Estimated by a model fitted to DFT

- 4H-SiC in P63mc, nearest-neighbor pair of an extra, interstitial Fe atom and Sc replacing a Si atom: surrogate HSE06 binding energy of the complex formed via Sc_Si(0) + Fe_i(+1) → Sc_Si–Fe_i(+1) 1.43 eV